Surrogate-model predictions

* Ga2O3, Cd_Ga + V_Ga complex [-3], β-phase: estimated r2SCAN migration enthalpy 2.01 eV